crystal & symmetry & functional & modulus of elasticity in shear [GPa] \\
\hline
Ni$_{2}$Zr$_{2}$B$_{2}$CN & P4mm, tetragonal & ML-r²SCAN & 135 \\
Al$_{2}$PtGaCu$_{2}$Nb$_{2}$ & P-4m2, tetragonal & ML-r²SCAN & 55 \\
Pt$_{10}$Ir$_{2}$NiCrNb$_{10}$ & P-4m2, tetragonal & ML-r²SCAN & 113 \\
ScZr5N4 & C2/m & ML-r²SCAN & 102 \\